About these data: all values are estimated by a machine-learned model of the named method and are neither calculated nor measured. Some random noise has been added.

Estimated defect-pair binding energy for the F_Si substitutional defect adjacent to In at a site normally held by Si in silicon (remark: all defects neutral) (estimated HSE06): about 2.11 eV.
Note on a single Pt interstitial with the In_Si substitutional defect as its nearest neighbour in SiGe, ordered as zinc blende (the real alloy is random): binding energy (separated minus paired, all defects neutral) with estimated HSE06 is 0.8 eV.
In estimated HSE06, the total association energy (energy released when the vacancy and all dopants come together, all species neutral) associated with a complex of one vacancy and one B and three P on adjoining lattice sites in silicon is 6.2 eV.
With the estimated HSE06 functional, the pair dissociation energy (energy needed to split the neutral pair into isolated neutral defects) for Cu substituting for Si with Ta on the Ge sublattice as its nearest neighbour in SiGe works out to 1.7 eV.
Evaluating the pair dissociation energy (energy needed to split the neutral pair into isolated neutral defects) for a single Se atom replacing Si and a single C atom replacing Ge on neighbouring sites in SiGe with estimated HSE06 gives 1.0 eV.
Applied to a pair of adjacent defects in Si comprising Mg substituting for Si and Ta occupying one Si site, estimated HSE06 gives the pair dissociation energy (energy needed to split the neutral pair into isolated neutral defects) as 3.0 eV.
For an interstitial N atom and one Ta atom in place of a host Si atom on neighbouring sites in SiGe, ordered as zinc blende (the real alloy is random), the estimated HSE06 pair stabilization energy (energy saved by combining two neutral defects into a neutral complex) is about 3.2 eV.
Estimated HSE06 | the C_i defect added to the vacancy-centred Be2V cluster in silicon (remark: all defects neutral) | interstitial-to-cluster binding energy | about 4.6 eV
For a system consisting of the Pd-on-Ge substitution with the As-on-Ge substitution as its nearest neighbour in germanium, the estimated HSE06 pair dissociation energy (energy needed to split the neutral pair into isolated neutral defects) is about 1.6 eV.
Method: estimated HSE06; property: binding energy; structure: the Au-on-Si substitution next to interstitial C in Si (remark: all defects neutral); value: 1.08 eV.
Our estimated HSE06 estimate of the cumulative binding energy for a vacancy whose nearest neighbours include one Te and one Ga in silicon (remark: all defects neutral) is 4.2 eV.
Estimated sequential binding energy (energy with which the preformed neutral cluster holds one further neutral interstitial) for a single S interstitial attached to the vacancy-dopant cluster PV in Ge (estimated HSE06): 3.17 eV.
With estimated HSE06, the overall binding energy for a vacancy with one Sn and one Mg on neighbouring lattice sites in Ge (remark: all defects neutral) is 2.4 eV.
We report the estimated HSE06 total vacancy-dopant binding energy for a monovacancy with one Zn and two Al substituted in its first shell in germanium (remark: all defects neutral) as 1.8 eV.
Property: defect-pair binding energy (all species neutral, positive for attraction); system: Cl on the Ge sublattice immediately neighbouring substitutional W on the Ge site in germanium; estimated HSE06 value: 1.8 eV.
Next is Si containing the Cl interstitial attached to a complex of one vacancy and one Zn on adjoining lattice sites, where estimated HSE06 puts the trap binding energy (last interstitial only, all species neutral, positive if trapped) at 4.4 eV.
